ML-r²SCAN predicts that the (1 3 1) Rh5Ti surface in Cmmm has a work function of 4.87 eV.
ML-r²SCAN+rVV10 gives CdSiS3 in C222_1 an energy of formation of -0.74 eV/atom.
an ML model of the study of adsorption in HSE06 (starting from r²SCAN's structures) predicts that the (012) surface of Cs3Cu8NiPt12 in P-1 has an adsorption energy of NH3 by HSE06 of -0.86 eV.
ML-r²SCAN with HSE06 band edges predicts that H_{i} in CuAgSrSiTe4 in P3_1 (in the growth that favours it most) (remark: further charges may be stable) has a formation energy with Fermi level in mid gap of 1.30 eV.